Machine-learning estimates, not calculations

Formula & Theory & Remark & W$_{sep}$ [J m-2] \\
\hline
P-62m Pd2Si(10-10) on Fm-3m PbF2(111) & surrogate r²SCAN+rVV10 & this method failed a lab check: work of separation & 0.83 \\
orthorhombic BaZnF$_4$(010) with a cubic TiN(100) overlayer & surrogate r²SCAN+rVV10 & this method failed a lab check: work of separation & 0.57 \\